These calculated values have been blurred a little, so none is exact

| Formula | Space group | System | Method | Remark | Transition level above valence band (0/-2) [eV] |
|---|---|---|---|---|---|
| alpha-Al2O3 | R-3c | Ga on Al's site | approximate hybrid DFT (HSE06) | some electrons of Ga_Al(-2) may be the host's own | 7.11 |